Properties predicted by machine learning for possibly hypothetical materials

We ran ML-r2SCAN+rVV10 with HSE06 band edges on Pnma MoGe2(001) on F-43m ZnS(110) (remark: this method failed a lab check) and found that its E$_{c}$ − E$_{F}$ at the interface is 1.4 eV.

When B1 neodymium monotelluride (100)/cubic scandium nitride (100) is calculated with ML-r2SCAN+rVV10 with HSE06 band edges (remark: this method failed a lab check; 4f levels left out), the E$_{c}$ − E$_{F}$ at the interface is -0.1 eV.

When body-centered cubic tungsten (110)/tetragonal HgCdTe$_{2}$ (001) [zincblende (100)] is calculated with ML-r2SCAN+rVV10 with HSE06 band edges (remark: this method failed a lab check), the E$_{c}$ − E$_{F}$ at the interface is -0.3 eV.

When tantalum nitride (11$\bar{2}$0) (P$\bar{6}$m2)/rhombohedral indium fluoride (01$\bar{1}$2) is calculated with ML-r2SCAN+rVV10 with HSE06 band edges (remark: this method failed a lab check), the E$_{c}$ − E$_{F}$ at the interface is 0.2 eV.

When P63/mmc Ti2AlC(0001) on Pnna SnWO4(010) is calculated with ML-r2SCAN+rVV10 with HSE06 band edges (remark: this method failed a lab check), the E$_{c}$ − E$_{F}$ at the interface is 0.0 eV.

When fcc copper (110)/tetragonal lanthanum oxytelluride (103) is calculated with ML-r2SCAN+rVV10 with HSE06 band edges (remark: this method failed a lab check), the E$_{c}$ − E$_{F}$ at the interface is 1.2 eV.

When orthorhombic Ru$_{2}$Si (010)/α-SrTa$_{2}$O$_{6}$ (101) is calculated with ML-r2SCAN+rVV10 with HSE06 band edges (remark: this method failed a lab check), the E$_{c}$ − E$_{F}$ at the interface is 1.2 eV.

When face-centered cubic platinum (100)/hexagonal SrIn$_{2}$P$_{2}$ (0001) is calculated with ML-r2SCAN+rVV10 with HSE06 band edges (remark: this method failed a lab check), the E$_{c}$ − E$_{F}$ at the interface is 1.0 eV.

We ran ML-r2SCAN+rVV10 with HSE06 band edges on hexagonal close-packed lutetium (0001)/cubic aluminum arsenide (110) (remark: this method failed a lab check) and found that its E$_{c}$ − E$_{F}$ at the interface is 0.7 eV.

We ran ML-r2SCAN+rVV10 with HSE06 band edges on H-phase Ti$_{2}$AlN (0001)/rhombohedral indium fluoride (0001) (remark: this method failed a lab check) and found that its E$_{c}$ − E$_{F}$ at the interface is 0.1 eV.

When rock-salt niobium nitride (100)/monoclinic zinc diarsenide (100) is calculated with ML-r2SCAN+rVV10 with HSE06 band edges (remark: this method failed a lab check), the E$_{c}$ − E$_{F}$ at the interface is 0.5 eV.

We ran ML-r2SCAN+rVV10 with HSE06 band edges on I4/mcm Ta5Si3(110) on Pm-3m BaZrO3(100) (remark: this method failed a lab check) and found that its E$_{c}$ − E$_{F}$ at the interface is 0.9 eV.

When tetragonal CuAu (101)/hexagonal gallium nitride (10$\bar{1}$0) is calculated with ML-r2SCAN+rVV10 with HSE06 band edges (remark: this method failed a lab check), the E$_{c}$ − E$_{F}$ at the interface is 1.5 eV.

When I4/mmm TaNi2(110) on Cc Cu2SnS3(010) is calculated with ML-r2SCAN+rVV10 with HSE06 band edges (remark: this method failed a lab check), the E$_{c}$ − E$_{F}$ at the interface is -0.1 eV.

We ran ML-r2SCAN+rVV10 with HSE06 band edges on tetragonal hafnium dihydride (101)/hexagonal lanthanum fluoride selenide (10$\bar{1}$2) (remark: this method failed a lab check) and found that its E$_{c}$ − E$_{F}$ at the interface is 0.1 eV.

When L12 VRh$_{3}$ (100)/tetragonal magnesium silicon arsenide (110), coincidence cell 3 is calculated with ML-r2SCAN+rVV10 with HSE06 band edges (remark: this method failed a lab check), the E$_{c}$ − E$_{F}$ at the interface is 0.7 eV.

When monoclinic CuAl (11$\bar{2}$)/tetragonal Ba$_{4}$As$_{2}$O (001) is calculated with ML-r2SCAN+rVV10 with HSE06 band edges (remark: this method failed a lab check), the E$_{c}$ − E$_{F}$ at the interface is 0.2 eV.

When hexagonal hafnium (10$\bar{1}$1)/rhombohedral calcium hexafluoroplatinate (01$\bar{1}$2) is calculated with ML-r2SCAN+rVV10 with HSE06 band edges (remark: this method failed a lab check), the E$_{c}$ − E$_{F}$ at the interface is 1.2 eV.

When 3C-Ag (100)/silica (001) (P4$_{1}$2$_{1}$2) is calculated with ML-r2SCAN+rVV10 with HSE06 band edges (remark: this method failed a lab check), the E$_{c}$ − E$_{F}$ at the interface is 3.6 eV.

We ran ML-r2SCAN+rVV10 with HSE06 band edges on bct indium (110)/cubic tin telluride (100) (remark: this method failed a lab check) and found that its E$_{c}$ − E$_{F}$ at the interface is 0.3 eV.

We ran ML-r2SCAN+rVV10 with HSE06 band edges on A15 Nb$_{3}$Te (110)/rhombohedral Ca$_{2}$PI (10$\bar{1}$4) (remark: this method failed a lab check) and found that its E$_{c}$ − E$_{F}$ at the interface is 0.4 eV.

When orthorhombic platinum silicide (011)/orthorhombic germanium selenide (100) is calculated with ML-r2SCAN+rVV10 with HSE06 band edges (remark: this method failed a lab check), the E$_{c}$ − E$_{F}$ at the interface is 0.6 eV.

We ran ML-r2SCAN+rVV10 with HSE06 band edges on cubic titanium carbide (100)/tetragonal InGaSb$_{2}$ (100) [zincblende (110)] (remark: this method failed a lab check) and found that its E$_{c}$ − E$_{F}$ at the interface is -0.1 eV.

When CuAu-I-type platinum manganese (110)/cubic strontium titanate (110) is calculated with ML-r2SCAN+rVV10 with HSE06 band edges (remark: this method failed a lab check), the E$_{c}$ − E$_{F}$ at the interface is 0.2 eV.

When MgCu2-type ZrW$_{2}$ (110)/tetragonal InGaAs$_{2}$ (100) [zincblende (110)] is calculated with ML-r2SCAN+rVV10 with HSE06 band edges (remark: this method failed a lab check), the E$_{c}$ − E$_{F}$ at the interface is 0.0 eV.

When cubic Laves phase PrMg$_{2}$ (111)/rhombohedral aluminum carbide (0001) is calculated with ML-r2SCAN+rVV10 with HSE06 band edges (remark: this method failed a lab check; 4f levels left out), the E$_{c}$ − E$_{F}$ at the interface is 0.5 eV.

We ran ML-r2SCAN+rVV10 with HSE06 band edges on P63/mmc Sr(0001) on Pnma LaYO3(110) (remark: this method failed a lab check) and found that its E$_{c}$ − E$_{F}$ at the interface is 1.9 eV.

We ran ML-r2SCAN+rVV10 with HSE06 band edges on rhombohedral antimony (0001)/antifluorite potassium telluride (111) (remark: this method failed a lab check) and found that its E$_{c}$ − E$_{F}$ at the interface is 2.1 eV.

When hexagonal cobalt (0001)/cubic rubidium selenide (110) is calculated with ML-r2SCAN+rVV10 with HSE06 band edges (remark: this method failed a lab check), the E$_{c}$ − E$_{F}$ at the interface is 0.2 eV.

When cubic FeCo (110)/cubic gallium arsenide (110) is calculated with ML-r2SCAN+rVV10 with HSE06 band edges (remark: this method failed a lab check), the E$_{c}$ − E$_{F}$ at the interface is 0.4 eV.

We ran ML-r2SCAN+rVV10 with HSE06 band edges on Fm-3m ZrB12(111) on F-43m ZnS(110) (remark: this method failed a lab check) and found that its E$_{c}$ − E$_{F}$ at the interface is 1.0 eV.

When cubic tantalum carbide (100)/chalcopyrite silver indium telluride (001) is calculated with ML-r2SCAN+rVV10 with HSE06 band edges (remark: this method failed a lab check), the E$_{c}$ − E$_{F}$ at the interface is 0.6 eV.